Source of all values: a machine-learned model estimating the named method's output, not calculations or measurements. Some random noise has been added.

Checked the surrogate r2SCAN+rVV10 relaxed separation energy per unit area for SrMoO3 (110) covered first with N at 10.1 atoms per nm² and then with W (110) (remark: this method has passed no lab check, and failed one on pairs that react) and got about 2.3 J/m^2.
With surrogate r2SCAN+rVV10, the film-substrate work of separation (including relaxation, with the impurity remaining on the surface where it is more stable) for TiN (001) on Ta2C (01-11) with 0.12 ML of H between them (remark: this method has passed no lab check, and failed one on pairs that react) is 2.4 J/m^2.
The table lists the surrogate r2SCAN+rVV10 relaxed separation work (lower of the values for leaving the impurity on the film or on the substrate) for In (101) bonded to baddeleyite-structured HfO2 (-111) with S at 4.6 atoms per nm² in between (remark: this method failed a lab check: a work of adhesion's change between two substrates) as about 1.0 J/m^2.
[surrogate r2SCAN+rVV10] The relaxed film-substrate work of separation for an overlayer of Pd (111) on Mo2C (111) with 7.1e14 atoms/cm² of F at the buried interface (remark: this method has passed no lab check, and failed one on pairs that react) is about 0.9 J/m^2.
For a system consisting of a layer of W (110) on a substrate of B-terminated Mo2B (001) with 0.22 ML of S sandwiched between them (remark: this method has passed no lab check, and failed one on pairs that react), the surrogate r2SCAN+rVV10 relaxed separation work (lower of the values for leaving the impurity on the film or on the substrate) is 2.4 J/m^2.
For the relaxed separation work for the Co (0001)/ScPO4 (100) junction incorporating S at a dose of 1.1e15 cm^-2 (remark: this method failed a lab check: a work of adhesion's change between two substrates), the surrogate r2SCAN+rVV10 value is 0.2 J/m^2.
Surrogate r2SCAN meta-GGA puts the work of separation (relaxed, with the impurity staying on whichever surface gives the lower energy) for Y2SiO5 (-111) coated with Au (111), with C impurities at 4.0e14 cm⁻² at the boundary (remark: not checked against measurements) at about 0.11 J/m^2.
For the TiN (001)/V2C (110) stack with 1.4e15 Mg atoms per square centimetre between the layers (remark: this method has passed no lab check, and failed one on pairs that react), the surrogate r2SCAN+rVV10 work of separation is 1.7 J/m^2.
The surrogate r2SCAN meta-GGA data give the relaxed work of adhesion for the Sn (100)-on-Ni2B (101) interface carrying N impurities at 1.4e15 cm⁻² (remark: not checked against measurements) as 0.29 J/m^2.
Going by surrogate r2SCAN+rVV10, the separation energy per unit area (after relaxation, impurity kept on the side that minimizes the energy) for an interface holding 9.8 atoms/nm² of S between Pb (111) and Pb-terminated PbTiO3 (100) (remark: this method failed a lab check: a work of adhesion's change between two substrates) should be 0.28 J/m^2.
The surrogate r2SCAN meta-GGA number for the relaxed separation energy per unit area of the Cr (110)/WB (112) stack with a sheet density of 1.3e15 Si atoms per cm² between the layers (remark: not checked against measurements) is 2.9 J/m^2.
The entry for the Ag (001)-on-VC (001) interface carrying N at 0.90 monolayer coverage (remark: not checked against measurements) records the surrogate r2SCAN meta-GGA separation energy per unit area (after relaxation, impurity kept on the side that minimizes the energy) as about 0.05 J/m^2.
Surrogate r2SCAN+rVV10 relaxed interfacial work of separation for β-gallia-structured Al2O3 (100) coated with Sb (0001), with 1.50 ML of S at the boundary (remark: this method failed a lab check: a work of adhesion's change between two substrates): 0.3 J/m^2.
Q: What is the surrogate r2SCAN+rVV10 impurity-modified work of separation for the Au (001)/LiTaO3 (10-10) boundary decorated with C at a dose of 6.4e14 cm^-2 (remark: this method failed a lab check: a work of adhesion's change between two substrates)? A: about 0.3 J/m^2.
